# Values estimated by a neural network for real and hypothetical materials

Co2PdSe4 (C2/m) / ML-r2SCAN (remark: without LO-TO splitting) / highest zone-center phonon frequency 258 cm-1